Compound; Symmetry; System; Functional; Remark; Result
Ti3Ni25As5F2; P4/mmm; -; ML-HSE; -; estimated Eg 0.00 eV
In₀.₄₃₇₅Al₀.₅₆₂₅Sb–In₀.₆₂₅Al₀.₃₇₅As₀.₈₁₂₅Sb₀.₁₈₇₅ heterointerface, pseudomorphic on InAs(001); -; -; ML-HSE06+SOC; this method failed a lab check; Ev(In₀.₄₃₇₅Al₀.₅₆₂₅Sb) - Ev(In₀.₆₂₅Al₀.₃₇₅As₀.₈₁₂₅Sb₀.₁₈₇₅) 0.50 eV
In₀.₁₈₇₅Al₀.₈₁₂₅As–Al₀.₇₅Ga₀.₂₅As₀.₇₅Sb₀.₂₅ heterointerface, pseudomorphic on InP(001); -; -; ML-HSE06+SOC; this method failed a lab check; Ev(In₀.₁₈₇₅Al₀.₈₁₂₅As) - Ev(Al₀.₇₅Ga₀.₂₅As₀.₇₅Sb₀.₂₅) -0.31 eV
In0.0625Ga0.9375P/GaAs0.5625P0.4375 on InP(001); -; -; ML-HSE06+SOC; this method failed a lab check; Ev(In₀.₀₆₂₅Ga₀.₉₃₇₅P) - Ev(GaAs₀.₅₆₂₅P₀.₄₃₇₅) -0.14 eV
CaSr₂Ga₄; No. 15; -; ML-r²SCAN; -; estimated Eg 0.00 eV
crystalline Ni3Al on amorphous ZrO2 with 2 O/nm² between them; -; -; ML-r²SCAN; "a learned potential made the glass; this method failed a lab check"; eWF 4.40 eV
crystalline Ta3HfN4 on amorphous HfO2; -; -; ML-r²SCAN; "a learned potential made the glass; this method failed a lab check"; eWF 4.45 eV
Re₃MoCo₂; No. 123; -; ML-r²SCAN; -; bulk modulus K 314 GPa
Ba₂Ta₂O₇; No. 139; -; ML-r²SCAN+rVV10; -; bulk modulus K 141 GPa
YAlO₃ (001)–Rh (111) interface; -; -; ML-r²SCAN+rVV10; this method failed a lab check; work of separation 1.66 J/m2
amorphous Al19Hf12Se42Te27; -; -; ML-r²SCAN+rVV10; a learned potential made the glass; mass density ρm 5.40 g cm⁻³
PmAlO₃; No. 140; neutral vacancy on the O sublattice, O-rich; ML-r²SCAN; -; E_f 6.78 eV
Nb₄C₂SbP; No. 187; -; ML-r²SCAN; -; bulk modulus K 203 GPa
Sr2YCu2MnO7; Ima2; -; ML-r²SCAN+U; -; bulk modulus K 130 GPa
SrBaF4; I41/a; -; ML-r²SCAN; -; high-frequency dielectric constant ε∞ (r2SCAN) 2.23
SrLa₄Si₃O₁₃; No. 121; -; ML-DD-r²SCANH with spin-orbit coupling; -; estimated Eg 7.76 eV